Calculated results with some random noise added

Formula & Space group & Case & Method & Remark & Result \\
\hline
polar orthorhombic HfO2 & Pca21 & Ta occupying one Hf site adjacent to the Al-on-Hf substitution & approximate HSE06 & some electrons of Al_Hf–Ta_Hf(-8) may be the host's own; Al_Hf–Ta_Hf(-8) may not be converged; some electrons of Ta_Hf(-5) may be the host's own; Ta_Hf(-5) may not be converged & association energy for Al_Hf(-1) + Ta_Hf(-5) + 2 e⁻ → Al_Hf–Ta_Hf(-8) 0.08 eV \\
baddeleyite (ZrO2) & - & Ca atom occupying a Zr site paired with a F interstitial & approximate HSE06 & Ca_Zr–F_i(-1) can rearrange into a lower defect; the host may rearrange around Ca_Zr–F_i(-1); Ca_Zr–F_i can rearrange into a lower defect; the host may rearrange around Ca_Zr(0); the host may rearrange around F_i(0); F_i can rearrange into a lower defect & binding energy in the neutral charge state 1.03 eV \\
HfZrO4 & Pc & Si at a site normally held by Hf directly beside a vacancy on the Hf sublattice, an ordered alloy & approximate HSE06 & the host may rearrange around Si_Hf–v_Hf(-1); the host may rearrange around v_Hf(-1); v_Hf can rearrange into a lower defect & binding energy associated with Si_Hf(0) + v_Hf(-1) → Si_Hf–v_Hf(-1) 1.45 eV \\
diamond cubic Si & Fd-3m & platinum substituting for silicon paired with an extra, interstitial fluorine atom & approximate HSE06 & - & binding energy for E_F pinned at mid-gap 1.05 eV \\
α-quartz SiO2 & - & Sn at a Si site next to a Na atom at an interstitial site & approximate HSE06 & - & binding energy (positive if they attract) (between neutral defects) 2.21 eV \\
wurtzite GaN & - & B on the Ga site beside an Al_Ga substitution & approximate HSE06 & - & pair binding energy (Al_Ga(0) + B_Ga(0) → Al_Ga–B_Ga(0)) -0.04 eV \\
4H-SiC & - & O on C's site next to interstitial F & approximate HSE06 & - & complex binding energy with E_F at mid-gap 2.58 eV \\
wurtzite ZnO & - & chlorine in place of one oxygen atom paired with the zinc vacancy & approximate HSE06 & - & binding energy (positive if they attract) (Cl_O(+1) + v_Zn(-1) → Cl_O–v_Zn(0)) 1.96 eV \\
monoclinic Ga2O3 & - & substitutional F on the O site with a single Ti atom replacing Ga as its nearest neighbour & approximate HSE06 & - & energy lowering upon pairing, F_O(+1) + Ti_Ga(+1) → F_O–Ti_Ga(+2) -0.35 eV \\
ZB InP & - & nearest-neighbour configuration of one O atom in place of a host P atom and Sn on the In sublattice & approximate HSE06 & - & neutral complex dissociation energy 0.59 eV \\
wurtzite AlN & - & nearest-neighbor pair of a vacant Al site and Y replacing an Al atom & approximate HSE06 & Y_Al–v_Al can rearrange into a lower defect; v_Al can rearrange into a lower defect & fixed-charge binding energy for Y_Al(0) + v_Al(-3) → Y_Al–v_Al(-3) 0.22 eV \\
anatase TiO2 & I41/amd & nearest-neighbor pair of a vacant O site and Al substituting for Ti & approximate HSE06 & - & binding energy for E_F pinned at the conduction band's bottom 0.39 eV \\
theta-Al2O3 & C2/m & nearest-neighbour pair of a vacancy on the O sublattice and the Al monovacancy & approximate HSE06 & v_Al(-3) may not be converged & binding energy associated with v_Al(-3) + v_O(+1) → v_Al–v_O(-2) 2.98 eV \\
fluorite CaF2 & - & 1NN complex of a vacancy left by a missing Ca atom with the O-on-F substitution & approximate HSE06 & O_F–v_Ca can rearrange into a lower defect; the host may rearrange around O_F(+1); the host may rearrange around v_Ca(+1); a lower state of v_Ca(+1) may be missing & association energy for O_F(+1) + v_Ca(+1) → O_F–v_Ca(+2) 2.53 eV \\
crystalline InGaZnO4, with Ga and Zn ordered in rows & - & Sn on Ga's site next to Zn on Ga's site & approximate HSE06 & - & binding energy (Fermi level at the valence band's top) 0.31 eV \\
cassiterite (SnO2) & - & In-on-Sn substitution and Ga on the Sn sublattice side by side & approximate HSE06 & - & energy gain upon Ga_Sn(-1) + In_Sn(-1) → Ga_Sn–In_Sn(-2) -0.35 eV \\